Estimated by a model fitted to DFT

Formula; Theory; Remark; Work of separation [J/m²]
Ni3Ge(111) [Pm-3m] deposited on Ca2Ge(100) [Pnma]; ML-r2SCAN+rVV10; this method failed a lab check: work of separation; 1.46
TiB(001) [Pnma] deposited on YN(100) [Fm-3m]; ML-r2SCAN+rVV10; this method failed a lab check: work of separation; 1.87
MgSc2S4(110) [Fd-3m] deposited on CuAlTe2(110) [I-42d]; ML-r2SCAN+rVV10; -; 0.79
PaAs2(001) [P4/nmm] deposited on LaSe(100) [Fm-3m]; ML-r2SCAN+rVV10; -; 1.14
Pd(110) [Fm-3m] deposited on NbN(10-12) [P-6m2]; ML-r2SCAN+rVV10; -; 4.88
Cr3C2(001) [Pnma] deposited on RbO(001) [Immm]; ML-r2SCAN+rVV10; this method failed a lab check: work of separation; 0.51
NbC(100) [Fm-3m] deposited on MoS2(0001) [P63/mmc]; ML-r2SCAN+rVV10; this method failed a lab check: work of separation; 0.69
Ti(0001)/YF3(111) (β-YF3 type) interface; ML-r2SCAN+rVV10; this method failed a lab check: a work of adhesion's change between two substrates; 1.34